Output of a DFT surrogate for possibly hypothetical materials:

We ran ML-r2SCAN on Ti$_8$Co$_6$MgGaSb$_8$ in F$\bar{4}$3m and found that its Young's modulus is 175 GPa.

We ran ML-r2SCAN on La$_3$In$_2$Si$_2$Sn$_{13}$ in Pm and found that its interband ε2 (1 eV) is 64.

When the (150) surface of NaLi$_2$PaS$_4$ in Cmm2 is calculated with ML-r2SCAN, the filled surface states above valence top is 0.226 eV.

We ran ML-r2SCAN on La$_2$Sn$_5$Si$_4$ in Fmmm and found that its unscreened plasma energy of free electrons is 4.12 eV.

When Ba$_3$Pt$_2$Si$_4$ in C2/m is calculated with ML-r2SCAN, the transverse sound speed is 2.27 km/s.

When the (001) surface of TiV$_{14}$Cr in Cmmm is calculated with ML-r2SCAN, the tensile surface stress averaged over directions is 1.49 N/m.

When tetragonal SrTiN$_2$(001) on trigonal SiO$_2$(10$\bar{1}$1), lattice match 3 is calculated with ML-r2SCAN+rVV10, the interface dipole is -4.25 eV.

We ran ML-r2SCAN on RbTi$_9$C$_6$O$_6$ in C2/m and found that its volume is 12.4 Å³ per atom.

When Cu$_2$Bi$_3$P$_5$Pb$_3$O$_{23}$ in C222 is calculated with ML-r2SCAN shifted to the HSE06 gap, the refractive index at 589 nm is 1.95.

When Ca$_3$MgTa$_2$Ge$_2$O$_{12}$ in Cc is calculated with ML-r2SCAN, the elastic constant (C12) is 81 GPa.

When amorphous Zr37Si30La22Hf11 oxynitride with 46% N is calculated with ML-r2SCAN+rVV10 (remark: a learned potential made the glass), the mean coordination of the cations is 5.55.

We ran ML-r2SCAN on SrCaTi$_4$O$_{10}$ in Pnma and found that its birefringence is 0.069.

We ran ML-r2SCAN+rVV10 on CaLaPS in R3m (at a temperature of 300 K) and found that its frequency below which heat is carried (90%) is 142 cm-1.

When beryllium metaphosphate in P2$_1$2$_1$2$_1$ is calculated with ML-HSE06, the predicted band gap with spin-orbit coupling is 8.25 eV.

We ran ML-r2SCAN+U on MgVSb2O7 in P21/c and found that its magnetisation is 0.016 T.

We ran ML-r2SCAN + spin-orbit coupling on Ca2Ti4O9F2 in C2/m and found that its valence spin splitting coefficient α is 0.0000 eV Å.

We ran ML-r2SCAN on Cu2CdSnS4 in Pmn21 and found that its largest harvesting figure is 1.34 GPa.

When CaY$_2$B$_2$O$_7$ in R32 is calculated with ML-r2SCAN, the elastic constant (C11) is 233 GPa.

When the rhombohedral Al$_2$O$_3$(01$\bar{1}$2)/orthorhombic BaI$_2$(001) heterojunction is calculated with ML-r2SCAN+rVV10 with HSE06 band edges, the conduction offset (film less substrate) is 2.41 eV.

When NdSc$_2$O$_4$I in P4/mmm is calculated with ML-r2SCAN (remark: 4f levels left out), the predicted least direct gap slope with log volume is -3.86 eV.

When As$_3$S$_7$Br in Pnma is calculated with ML-r2SCAN shifted to the HSE06 gap, the onset of direct absorption at 10 per μm is 3.08 eV.

We ran ML-HSE06 on the (001) surface of YIrO$_4$ in P2$_1$/c (from the bulk band edges) and found that its electron affinity is 4.48 eV.

When AgIn(NH2)4 in P21/c is calculated with ML-r2SCAN, the r2SCAN gap without the coupling is 2.39 eV.

We ran ML-r2SCAN on neutral V$_{Y}$ in YFeSi in Pnma (under yttrium-rich conditions) and found that its change of net moment is 0.94 μB.